Estimated by a model fitted to DFT

ML-estimated r2SCAN+rVV10 gives Im-3m Ta(110) on Pnma SrRuO3(100) a work of separation of 3.6 J/m².
ML-estimated r2SCAN+rVV10 predicts that the interface between TiN(001) and Bi2O3(−101) (bismite structure) (remark: this method failed a lab check: a work of adhesion's change between two substrates) has a work of separation of 1.3 J/m².
ML-estimated r2SCAN+rVV10 gives Pm-3n V3Sb(100) on F-43m LiZnN(100) (remark: this method failed a lab check: work of separation) a work of separation of 2.9 J/m².
ML-estimated r2SCAN+rVV10 gives an orthorhombic NiGe(101)/rhombohedral KYS2(0001) junction (remark: this method failed a lab check: work of separation) a work of separation of 0.5 J/m².
ML-estimated r2SCAN+rVV10 gives a tetragonal CdZnTe2(100) [zincblende (110)]/rhombohedral ScCl3(0001) junction a work of separation of 0.2 J/m².
ML-estimated r2SCAN+rVV10 gives a cubic RhSi(100)/hexagonal GaN(10-10) junction (remark: this method failed a lab check: work of separation) a work of separation of 2.1 J/m².
ML-estimated r2SCAN+rVV10 predicts that a hexagonal WN(0001)/monoclinic HfZrO4(10-2) [ferroelectric hafnia (210)] junction (remark: this method failed a lab check: work of separation) has a work of separation of 2 J/m².
ML-estimated r2SCAN+rVV10 predicts that Rh(111) on WSi2(110) (molybdenum disilicide structure) (remark: this method has passed no lab check, and failed one on pairs that react) has a work of separation of 4.9 J/m².